Estimated by a model fitted to DFT

| formula | symmetry | case | functional | result |
|---|---|---|---|---|
| hexagonal GaN | - | As on N's site next to Hf on Ga's site | estimated HSE06 | fixed-charge binding energy (q = +2) -0.53 eV |
| 4H-SiC | - | Al-on-Si substitution paired with the N_C substitutional defect at nearest-neighbour distance | ML-predicted HSE06 | binding energy (positive if they attract) (between neutral defects) 3.94 eV |
| diamond-cubic Ge | Fd-3m | nearest-neighbour configuration of Te on the Ge sublattice and As substituting for Ge | estimated HSE06 | binding energy (positive if they attract) (As_Ge(+1) + Te_Ge(+2) → As_Ge–Te_Ge(+3)) -0.86 eV |
| InGaZnO4 | P2/m | single Re atom replacing Ga and the Li_In substitutional defect on neighbouring sites, an ordered alloy | estimated HSE06 | binding energy of the pair in charge state +2 2.53 eV |
| bulk 2H-MoS2 | - | Sn_Mo-C_i complex | ML-predicted HSE06 | binding energy at E_F = mid-gap 2 eV |
| rhombohedral LaAlO3 | R-3c | first-neighbour pair formed by the Lu_Al substitutional defect and one P atom in place of a host La atom | ML-estimated HSE06 | binding energy of the +3 complex 0.48 eV |
| zinc-blende ZnS | F-43m | Fe on Zn's site next to P on Zn's site | ML-predicted HSE06 | energy lowering upon pairing, Fe_Zn(0) + P_Zn(+1) → Fe_Zn–P_Zn(+1) 0.25 eV |
| monoclinic ZrO2 | - | complex of Hf in place of one Zr atom and a Mn atom occupying a Zr site | ML-estimated HSE06 | binding energy in the neutral charge state -0.01 eV |
| zinc-blende GaAs | F-43m | nearest-neighbor pair of a Li_Ga substitution and In in place of one Ga atom | estimated HSE06 | fixed-charge binding energy (q = -2) -0.02 eV |
| cuprite (Cu2O) | - | one As atom in place of a host O atom as a nearest neighbour of Br occupying one O site | ML-estimated HSE06 | charge-conserving binding energy for As_O(0) + Br_O(+1) → As_O–Br_O(+1) 0.35 eV |
| β-Ga2O3 | - | Fe replacing a Ga atom next to a N interstitial | ML-estimated HSE06 | complex binding energy for total charge -1 0.27 eV |
| alpha-SnO | P4/nmm | nearest-neighbor pair of rhenium in place of one tin atom and a Na_Sn substitution | estimated HSE06 | pair binding energy (Na_Sn(-1) + Re_Sn(+1) → Na_Sn–Re_Sn(0)) 0.45 eV |
| bixbyite Sc2O3 | - | La_Sc-V_Sc pair | surrogate HSE06 | E_B (neutral) 0.66 eV |
| rutile tin dioxide | - | O-site vacancy complexed with a vanadium interstitial defect | ML-estimated DFT-HSE06 | E_bind (neutral pair from neutral constituents, positive = bound) 1.09 eV |
| monoclinic HfO2 | - | nearest-neighbor pair of Ca replacing a Hf atom and C substituting for Hf | surrogate HSE06 | charge-conserving binding energy for C_Hf(-2) + Ca_Hf(-2) → C_Hf–Ca_Hf(-4) -0.17 eV |
| beta-Si3N4 | P63/m | Te at a N site next to substitutional Ti on the Si sublattice | ML-predicted HSE06 | binding energy for E_F pinned at mid-gap 0.67 eV |
| zinc-blende BN | - | Zr_B substitutional defect and the Cd-on-B substitution on neighbouring sites | ML-predicted HSE06 | binding energy (positive if they attract) (Fermi level at the valence band's top) 0.22 eV |
| zinc-blende AlAs | F-43m | F on As's site next to Hf on Al's site | ML-estimated HSE06 | binding energy for E_F pinned at the conduction band's bottom 1.66 eV |
| zinc-blende InP | F-43m | substitutional O on the P sublattice next to a Ta atom occupying an In site | ML-predicted HSE06 | equilibrium binding energy at the conduction band's bottom 0.66 eV |
| hafnon, HfSiO4 | - | complex of substitutional La on the Hf sublattice and Zr replacing a Hf atom | estimated HSE06 | fixed-charge binding energy for La_Hf(-1) + Zr_Hf(0) → La_Hf–Zr_Hf(-1) 0 eV |
| α-quartz SiO2 | - | V_Si-H_i complex | ML-estimated HSE06 | binding energy of the pair in charge state +1 1.47 eV |
| hexagonal GeO2 | - | one Zr atom in place of a host Ge atom and Na at a site normally held by Ge side by side | ML-estimated HSE06 | pair binding energy for a Fermi level at the host's own trapped hole's level 0.28 eV |
| theta-Al2O3 | C2/m | C_i-Cu_i complex | ML-estimated HSE06 | binding energy (positive if they attract) (Fermi level at the conduction band's bottom) 1.13 eV |
| bixbyite In2O3 | - | first-neighbour pair formed by B at a site normally held by In and Y at a site normally held by In | estimated HSE06 | binding energy (positive if they attract) (Fermi level at the host's own trapped hole's level) 0.36 eV |
| silicon | - | Ni at an interstitial site paired with an interstitial Si atom at nearest-neighbour distance | ML-estimated HSE06 | energy released by the reaction Ni_i(0) + Si_i(-1) → Ni_i–Si_i(-1) 0.84 eV |
| zinc-blende GaP | F-43m | As on P's site next to Si on P's site | estimated HSE06 | stabilization energy of the pair in As_P(0) + Si_P(-1) → As_P–Si_P(-1) 0 eV |
| wurtzite AlN | - | manganese in place of one aluminum atom paired with a cobalt interstitial | estimated HSE06 | E_B (neutral) 3.42 eV |
| HfZrO4 | Pc | Mg at a site normally held by Hf in the first coordination shell of In at a site normally held by Zr, an ordered alloy | ML-estimated HSE06 | binding energy (positive if they attract) (Fermi level at the host's own trapped hole's level) 0.77 eV |
| zinc-blende ZnSe | - | P_Se-N_i complex | surrogate HSE06 | stabilization energy of the pair in P_Se(-1) + N_i(+1) → P_Se–N_i(0) 1.38 eV |
| In0.5Ga0.5As, with In and Ga in alternate (001) planes (the real alloy is mostly random) | - | P on the In sublattice immediately neighbouring an extra Na atom between lattice sites | ML-predicted HSE06 | pair binding energy (P_In(+2) + Na_i(+1) → P_In–Na_i(+3)) -0.58 eV |
| hexagonal La2O3 | P-3m1 | 1NN complex of Sn substituting for La with Ca occupying one La site | estimated HSE06 | complex binding energy with E_F at the conduction band's bottom -0.18 eV |
| diamond | - | Ba_C-N_C pair | estimated HSE06 | binding energy (positive if they attract) (Ba_C(-1) + N_C(+1) → Ba_C–N_C(0)) 4.4 eV |